Estimates, from a fitted model

# ML-estimated θ_D [K]; ML-estimated thermal conductivity [W/(m K)]; ML-estimated Young modulus [GPa]
V₃Bi(PbSe₄)₃: 161, 0.51, 35.4
Na₀.₈Ca₀.₂Cu₃I₄O₁₂: 272, 1.34, 60
Mo₃N (Pnma, No. 62): 429, 19.6, 295
YIn13: 154, 24.3, 37.4
Mn0.9SiNi2S0.1: 362, 14.9, 145
TmInZn₂Se₄: 213, 1.00, 57
EuTe₂Ni₂C (I4/mmm, No. 139): 200, 4.30, 69
F-43m ZnVNi2Sb2: 306, 3.39, 130
Ta₀.₉₁Os₁.₀₉P: 329, 10.0, 307
Co₂NiAs₂ (I4/mmm, No. 139): 334, 15.4, 161
Rb₂Nb₃Bi₅: 133, 4.13, 43.7
Nb₃Al₂SiP₃S₈: 360, 2.01, 90
Tb₂Sb₅: 211, 10.9, 78
BeAg₂Hg₃F₇: 166, 0.65, 36.0
Dy₈Mo₄Re₂: 185, 4.08, 81
YbAl₂Pt₅: 254, 22.3, 200